formula	functional	remark	result
junction between Al0.1875Ga0.8125As0.875P0.125 and ZnxMg1−xS (x = 0.875) grown on GaSb(110)	ML-HSE06 with spin–orbit coupling	this method failed a lab check	electron barrier from the first layer into the second 0.3 eV
C66Si15N10H9 glass (2.920 g/cc)	ML-r2SCAN+rVV10	a learned potential made the glass	formation energy 0.3 eV/atom